Neural-network predictions for possibly hypothetical materials (not first-principles results):

an ML model of a dielectric-dependent hybrid+SOC predicts that the PbHf₀.₇₅Sn₀.₂₅O₃/Ba₀.₅Pb₀.₅SnO₃ interface on a (001) PbHfO₃ substrate (remark: this method failed a lab check) has a hole barrier from the first layer into the second of 0.77 eV.
ML-r²SCAN predicts that the (332) surface of Sr5Cu2In (space group I4/mcm) has a surface energy of 0.52 J/m².
ML-r²SCAN predicts that monoclinic AgCu₂O₄ (space group C2/m) has a plasma frequency of 2.32 eV.
ML-r²SCAN gives RbLi(NO3)2 (space group C2/m) a mean electron effective mass of 4.9 electron masses.
ML-r2SCAN+rVV10 predicts that the (21-30) surface of ZrFe4B (space group P6/mmm) has a surface energy of 2.87 J/m².
ML-r²SCAN gives a solid solution of oxygen in platinum at a temperature of 800 K a free energy of segregation to grain boundaries of -0.47 eV.
ML-r2SCAN+rVV10 gives a-Sn₀.₆₆W₀.₁₉Si₀.₀₉Ge₀.₀₆O₂.₁₉ (remark: a learned potential made the glass) a formation energy of -1.91 eV/atom.
ML-r²SCAN gives monoclinic Sc₅AsSe₅ (space group C2/m) a resistivity at 300 K of 28.9 μΩ cm.
ML-r²SCAN predicts that amorphous Sb69Ta17La14 oxynitride with 35% N (remark: a learned potential made the glass) has an estimated gap with tail states of 2.20 eV.
ML-r²SCAN predicts that a solid solution of selenium in aluminum at a temperature of 850 K has a free energy of segregation to grain boundaries of -0.87 eV.
ML-r2SCAN, quasi-harmonic to first order predicts that monoclinic Pr₂TaPO₈ (space group C2) has a mean linear thermal expansion at 300 K by r2SCAN of 8.4 10⁻⁶/K.
ML-r2SCAN+rVV10 predicts that cubic Cd₆SnSe₈ (space group F4̄3m) has a mean electron effective mass of 0.107 electron masses.